# A fitted model's guesses for known or invented materials (not simulated directly)

ML-r2SCAN run on orthorhombic Mn7Au2Al2 (#44) finished: maximum ρλ over the transport axes = 45.9 ×10⁻¹⁶ Ω m²
ML-r2SCAN run on hexagonal Mg2ZnPb3 (#194) finished: maximum ρλ over the transport axes = 18.2 ×10⁻¹⁶ Ω m²
ML-r2SCAN+rVV10 run on rhombohedral Al3SiTe2 (#160) finished: maximum ρλ over the transport axes = 108 ×10⁻¹⁶ Ω m²
ML-r2SCAN run on Sr4Zn2Ge3Bi2 (R-3m) finished: maximum ρλ over the transport axes = 506 ×10⁻¹⁶ Ω m²
ML-r2SCAN run on orthorhombic InSi6Ag5Ge9Au6 (#46) finished: maximum ρλ over the transport axes = 67 ×10⁻¹⁶ Ω m²
ML-r2SCAN run on hexagonal LaCr3Si2 (#191) finished: maximum ρλ over the transport axes = 35.4 ×10⁻¹⁶ Ω m²
ML-r2SCAN run on Y4NiAl3 (P4/mmm) finished: maximum ρλ over the transport axes = 35.3 ×10⁻¹⁶ Ω m²
ML-r2SCAN run on CaZnTc (Imm2) finished: maximum ρλ over the transport axes = 39.2 ×10⁻¹⁶ Ω m²
ML-r2SCAN run on ScPt4 (R-3m) finished: maximum ρλ over the transport axes = 19.2 ×10⁻¹⁶ Ω m²
ML-r2SCAN run on monoclinic Ba4PdN (#12) finished: maximum ρλ over the transport axes = 80 ×10⁻¹⁶ Ω m²
ML-r2SCAN run on Sc3InSn2 (C2/c) finished: maximum ρλ over the transport axes = 30.2 ×10⁻¹⁶ Ω m²
ML-r2SCAN run on orthorhombic Fe3Zr2Zn3 (#71) finished: maximum ρλ over the transport axes = 33.9 ×10⁻¹⁶ Ω m²
ML-r2SCAN run on orthorhombic TiW4SiB2 (#74) finished: maximum ρλ over the transport axes = 21.5 ×10⁻¹⁶ Ω m²
ML-r2SCAN run on hexagonal ZrMn3B2 (#191) finished: maximum ρλ over the transport axes = 19.8 ×10⁻¹⁶ Ω m²
ML-r2SCAN run on rhombohedral Zr9Nb4AlZn2Ga6 (#166) finished: maximum ρλ over the transport axes = 33.9 ×10⁻¹⁶ Ω m²
ML-r2SCAN run on orthorhombic Cu2Ge (#62) finished: maximum ρλ over the transport axes = 12.3 ×10⁻¹⁶ Ω m²